These calculated values have been blurred a little, so none is exact

monoclinic HfO2, Si_Hf substitutional defect and one Si atom in place of a host Hf atom side by side by approximate HSE06 → E(+1/0) − E_VBM 1.47 eV